# Output of a DFT surrogate for known or invented materials

Calculations on the Sc5Si3/Si(110) metal-semiconductor junction, with Sn segregated at the interface with ML-r²SCAN with HSE06 band edges (remark: this method failed a lab check) yield a Schottky barrier height for electrons of 0.2 eV.
Calculations on La2Ga4Cu2NiRu (Cm, no. 8) with ML-DFT (PBEsol) yield an estimated band gap of 0.0 eV.
Calculations on monoclinic Sr2B2O5(001) grown on SiO2(101) [P4_32_12] with ML-r²SCAN+rVV10 (remark: this method failed a lab check) yield a work of separation per unit area of 2.2 J m-2.
With ML-r²SCAN with hybrid band edges, we obtain for 4H-SiC covered by a-Ho0.7Y0.3O0.91N0.39 (remark: a learned potential made the glass; this method failed a lab check; 4f levels left out) a conduction band offset (barrier for electrons) of -0.3 eV.
Calculations on a-Zn0.62Y0.25Sn0.13O1.255 with ML-r²SCAN+rVV10 (remark: a learned potential made the glass) yield a density of 5.7 g/cm3.
With ML-r²SCAN+rVV10, we obtain for C12H8CuP4O2 (P-1, no. 2) an electron effective mass m* of 9 mₑ.
Calculations on cubic Bi2Ir2O7(111) on orthorhombic Na2PtO2(011) with ML-r²SCAN+rVV10 with HSE06 band edges (remark: this method failed a lab check) yield a Schottky barrier height for electrons of 1.9 eV.
With an ML model of the study of a defect (r²SCAN+rVV10, against HSE06's band edges), we obtain for a substitutional phosphorus impurity at the silicon site in Ag2CdSiSe3S (Cm, no. 8) (remark: further charges may be stable) a defect formation energy (DFE) with EF at the center of the band gap, under defect-favoring growth conditions of 1.0 eV.
Calculations on YAg6Rh2Au2 (P4/mmm) with ML-DFT (r2SCAN) yield an E_f of -0.2 eV atom⁻¹.
Calculations on the GaSb/Hg0.375Cd0.625Se0.5625Te0.4375 interface, coherently strained to (001)-oriented InP with ML-HSE06 with spin–orbit coupling (remark: this method failed a lab check) yield a conduction-band edge of Hg0.375Cd0.625Se0.5625Te0.4375 above that of GaSb of -1.0 eV.
With ML-DFT (r2SCAN), we obtain for HfH2 on AlP(110) an interfacial energy γ of 1.0 J m-2.
With ML-hybrid DFT (HSE06), we obtain for interstitial S in Zn3In2S6 (R3) (remark: further charges may be stable) an ε(1+/0) − Ev of 0.7 eV.
With ML-DFT (r2SCAN), we obtain for the (100) CuGa5 surface (P2_1/m, no. 11) a WF of 4.3 eV.
Calculations on a neutral N vacancy in Y3CuN (Imma) (N-rich) with ML-DFT (r2SCAN) yield a formation enthalpy of 4.1 eV.
With ML-r²SCAN, quasi-harmonic to first order, we obtain for UCoAs2 (P4/nmm, no. 129) a mean linear thermal expansion coefficient at 300 K from r2SCAN of 13 ×10⁻⁶ K⁻¹.
Calculations on HgAg2 (I4/mmm, no. 139) with ML-r²SCAN+rVV10 yield a G of 20 GPa.
With ML-r²SCAN+rVV10, we obtain for a-AlScOxNy (Al:Sc = 58:42, O:N = 63:37) (remark: a learned potential made the glass) a Young's modulus of elasticity of 159 GPa.
Calculations on the (011) Ag3ZnAl2 surface (Pmmn, no. 59) with ML-DFT (r2SCAN) yield a WF of 4.3 eV.
With ML-r²SCAN+U+rVV10, we obtain for RbPu2Sc2TlPd2Br16 (Cm, no. 8) a mh* of 8 mₑ.
Calculations on interstitial As in Rb3InAs2 (Ibam) with ML-hybrid DFT (HSE06) (remark: further charges may be stable) yield an ε(1+/0) − Ev of 0.4 eV.
With ML-r²SCAN+rVV10 with HSE06 band edges, we obtain for 1L-phosphorene supported on Mo(111) (remark: this method failed a lab check) a Schottky barrier height for electrons of 0.8 eV.
With ML-GW (G0W0@HSE06), we obtain for K3TlPt2Te4 (C2, no. 5) an estimated band gap of 1.3 eV.
Calculations on Pmmn Ag3Sn(100) on Cmce CrGe2(110) with ML-r²SCAN+rVV10 with HSE06 band edges (remark: this method failed a lab check) yield a Schottky barrier height for electrons of 0.7 eV.
With ML-r²SCAN+rVV10, we obtain for Cs4CaBr6 (R-3c) a mh* of 9 mₑ.